Neural-network predictions for known or invented materials

Task: estimate the ML-r2SCAN result for Al7InGaCu7P2O22 in No. 176.
Answer: magnetic moment 0.000 μB per atom